Surrogate-model predictions

compound, functional, remark, work of separation W_sep [J/m2]
interface between CuAu(101) and SnO2-terminated cubic perovskite-structured BaSnO₃(001), ML-estimated r2SCAN+rVV10, this method failed a lab check: a work of adhesion's change between two substrates, 1.42
P-3m1 TiTe2(0001) on Cmcm YSi(010), ML-estimated r2SCAN+rVV10, -, 1.4
As₂Se₃(010)/AgInSe₂(110) stack, ML-estimated r2SCAN+rVV10, -, 0.31
Cu₃Au(111)/MgPd(111) stack, ML-estimated r2SCAN+rVV10, -, 2.68
rock-salt NbN(100)/ZrSi₂(010) stack, ML-estimated r2SCAN+rVV10, -, 2.52
interface between Pt₃Sn(111) and Re-terminated rhenium diboride-structured ReB₂(0001), ML-estimated r2SCAN+rVV10, "this method has passed no lab check, and failed one on pairs that react", 4.41
Pt(110)/TlInS₂(10-12) stack, ML-estimated r2SCAN+rVV10, this method failed a lab check: work of separation, 2.22
Fm-3m Pt(100) on I-43d Bi4Si3O12(100), ML-estimated r2SCAN+rVV10, this method failed a lab check: work of separation, 1.54
Pm-3m LaPb3(111) on Immm Rb2PtS2(011), ML-estimated r2SCAN+rVV10, this method failed a lab check: work of separation, 0.54
R-3c LaCuO3(11-20) on Pm-3m NbIr3(110), ML-estimated r2SCAN+rVV10, -, 4.22
BiOI(001)/Sr₃Ti₂O₇(001) stack, ML-estimated r2SCAN+rVV10, -, 0.31
TaB(001)/InPO₄(001) stack, ML-estimated r2SCAN+rVV10, this method failed a lab check: work of separation, 2.83
CaAgAs(0001)/CrGeTe₃(0001) stack, ML-estimated r2SCAN+rVV10, -, 0.6
ScSi(010)/Bi₂TeO₆(010) stack, ML-estimated r2SCAN+rVV10, this method failed a lab check: work of separation, 3.1
Li(100)/SrO(100) stack, ML-estimated r2SCAN+rVV10, this method failed a lab check: work of separation, 1.05
Ti(10-10)/Gd₂BiO₂(103) stack, ML-estimated r2SCAN+rVV10, -, 3.11
FeNi₃(111)/Ta₂Ni(110) stack, ML-estimated r2SCAN+rVV10, -, 5.33
Ta₄AlC₃(0001)/KI(110) stack, ML-estimated r2SCAN+rVV10, this method failed a lab check: work of separation, 0.5
CoGa(110)/Mo₃Si(110) stack, ML-estimated r2SCAN+rVV10, -, 4.38
I4/mmm BaO2(001) on F-43m SiGe(110), ML-estimated r2SCAN+rVV10, -, 1.41
Pm-3m LuMg(100) on I4/m Zr5Te4(100), ML-estimated r2SCAN+rVV10, -, 1.31
Ti₅Se₄(110)/NbRh₃(100) stack, ML-estimated r2SCAN+rVV10, -, 2.44
Zr(0001)/SnSe₂(0001) stack, ML-estimated r2SCAN+rVV10, this method failed a lab check: work of separation, 3.36
Ti₆O(10-10)/ErMg(110) stack, ML-estimated r2SCAN+rVV10, -, 2.77